ML-r2SCAN and r2SCAN+rVV10 predicts that Pb2HgO2Br2 in C2/m has an electronic part of the relative permittivity (ε_el) of 5.4.

an ML model of a learned potential predicts that amorphous Sb68Sc32 oxynitride with 39% N has a density ρ of 4.9 g/cm³.

ML-r2SCAN+rVV10 gives amorphous Si0.52La0.24Zr0.24OxNy (N/(N+O) = 0.12) (remark: a learned potential made the glass) a Young's modulus of 92 GPa.

ML-r2SCAN+rVV10 predicts that P42/mnm MoO2(100) on P63/mmc Cd(0001) (remark: this method failed a lab check) has a separation work of 0.7 J/m^2.

ML-r2SCAN+rVV10 predicts that amorphous Ta0.59Si0.21Zr0.13La0.07OxNy (N/(N+O) = 0.81) (remark: a learned potential made the glass) has a formation energy E_f of -1.7 eV atom⁻¹.

ML-r2SCAN gives MnCoGe2(11-22) surface in P6/mmm an E_vac − E_F of 4.5 eV.

ML-r2SCAN+rVV10 predicts that Ca2Np3Tl6In4Ga3Se20 in P21 has an average electron effective mass of 2.2 m₀.

ML-r2SCAN+rVV10 predicts that the Fe–Ta exchange defect in FeTaPo3 in P21/m (charge: 0) has an energy cost of swapping two nearby atoms of 1.6 eV.

ML-r2SCAN+rVV10 predicts that amorphous Co73Si18B9 oxynitride with 5% N (remark: a learned potential made the glass) has a Young's modulus of 86 GPa.

ML-r2SCAN gives K2CuTeAsSe6(101) surface in Fddd (from the bulk band edges) a valence band maximum below the vacuum level of 4.7 eV.

ML-r2SCAN gives the PdCu/aluminum nitride (10-10) interface an interfacial energy σ of 2.2 J/m^2.

ML-r2SCAN gives Sr2Li4Mg2AlN5 in R3m an electronic part of the relative permittivity (ε_el) of 5.1.

ML-r2SCAN with hybrid band edges gives Si0.8Ta0.2O1.8N0.2 deposited on silicon (remark: a learned potential made the glass; this method failed a lab check) an electron injection barrier of 1.7 eV.

ML-r2SCAN gives Ga and Zr on each other's sites in Zr2GaSn2C2 in P4mm (charge: 0) an energy cost of swapping two nearby atoms of 3.1 eV.

ML-r2SCAN predicts that a dilute Bi impurity in fcc platinum has a heat of solution ΔH_sol from the pure element of 0.4 eV.

ML-r2SCAN+rVV10 gives Fm-3m sodium bromide (100)/Im-3m molybdenum(100), coincidence cell 4 (remark: this method failed a lab check) a separation work of 0.8 J/m^2.

ML-r2SCAN+U predicts that Mg2Zr10Ni3O25 in P-1 has a hole eff. mass of 10 m₀.

ML-HSE06 gives the (110) surface of SrCdF4 in Cmc21 (from the bulk band edges) a valence band maximum below the vacuum level of 8.5 eV.

ML-r2SCAN gives Y6Mg23Sc6InPt3 in Amm2 an estimated band-gap energy of 0.0 eV.

ML-r2SCAN predicts that FeCo2BeSn2(151) surface in Cmmm has an E_vac − E_F of 4.5 eV.

ML-r2SCAN+rVV10 with HSE06 band edges gives P63/mmc Mo2GaC(0001) on top of P63/mmc boron nitride (0001) (remark: this method failed a lab check) a Schottky barrier height for electrons of 2.2 eV.

ML-PBEsol gives Br2PdGe(001) surface in P21/m an E_vac − E_F of 5.2 eV.

ML-r2SCAN+rVV10 gives As2SeO2 in P-1 a hole eff. mass of 1.2 m₀.

an ML model of the study of adsorption in HSE06+D4 (starting from r2SCAN's structures) predicts that the (001) surface plane of SeO3 (selenium trioxide) in C2/c has a F adsorption energy (HSE06+D4) of 2.5 eV.

ML-G0W0 with spin-orbit coupling predicts that Lu4Zr3Hg3As6O30 in C2/m has an estimated band-gap energy of 4.5 eV.

ML-r2SCAN+rVV10 predicts that a dilute Al impurity in Sn (tin) in C2/m has a heat of solution ΔH_sol from the pure element of 0.4 eV.

ML-r2SCAN+rVV10 gives 1L-GaS in contact with titanium diselenide a work of separation without relaxation of 0.2 J/m^2.

ML-r2SCAN gives the Ru host with Bi solute at T = 750 K a segregation free energy at grain boundaries (ΔF_seg) of -1.0 eV.

ML-r2SCAN gives amorphous SiO2/HfO2 with an oxide layer of 75% Po and 25% Zr (remark: a learned potential made the glass; this method failed a lab check; the HfO2 is largely crystalline) a threshold voltage shift of -0.78 V.

ML-r2SCAN predicts that Ti3ThTe(001) surface in P4/nmm has an E_vac − E_F of 3.8 eV.

ML-r2SCAN predicts that amorphous Hf92Pb8 oxide (remark: a learned potential made the glass) has a static dielectric constant of 20.

ML-r2SCAN gives Y6B12Rh3Se8O4 in Cm a plasma energy ħω_p of 1.8 eV.